Estimates, from a fitted model

For each compound: ML-estimated highest phonon frequency [cm^-1]; ML-estimated Debye temperature [kelvins]; ML-estimated Young modulus [gigapascals]; ML-estimated thermal conductivity [W/(cm K)]
Cr3Sn5F19 | 602 246 39.8 0.0104
LiAsCl6 | 391 206 19.5 0.0139
Co6O [No. 162] | 411 415 198 0.289
Ca0.08Sr1.92Fe0.97Te0.89O6 | 762 458 177 0.0354
NdB3Pb2O8 | 1341 327 91 0.0141
Hf3Cu3S | 360 267 174 0.074
Ba4TaAlO8 | 774 338 130 0.0144
Sc3.9Y0.1Ge3 | 309 397 134 0.0217
TlB3Br10 | 767 109 11.6 0.0061
Au2Sn0.0761Pb0.8749 | 165 135 60 0.178
Ga4FeSe7 | 281 239 58 0.0198
Nd2As2AgO | 349 266 105 0.0140
H3KO6Si2 | 2446 432 54 0.0177
Cs2NaY0.98Cr0.02Cl6 [No. 225] | 283 200 28.6 0.0082
Sr5BaTe6 [No. 12] | 140 199 53 0.0285
Sr3Nd2O6 | 554 375 133 0.0159
SrIr0.64Pt0.36O3 | 676 318 123 0.0225
YbPSe4 [No. 141] | 422 181 41.4 0.0155
Cs7Co4Te8 | 243 114 18.0 0.0070
GeN | 772 433 147 0.51
F2O4 | 1489 187 13.1 0.0249
Hf2.84Zr0.16N1.74 | 539 360 285 0.173
Gd0.96Ce0.04H3O3 | 3546 385 80 0.0279
holmium thiophosphate (HoPS4) | 579 270 53 0.0204